Estimates, from a fitted model

The ML-estimated linear expansion coefficient of Si3Ni5, for what it's worth, is 12 ppm/K.
As for C2Pt3, its ML-estimated coefficient of thermal expansion is 9.0 ppm/K.